# A fitted model's guesses for real and hypothetical materials (not first-principles results)

ML-r2SCAN run on Sr6Ga12Co4Ir9Pt3 (#115) finished: DFT+SOC formation energy = -0.54 eV/atom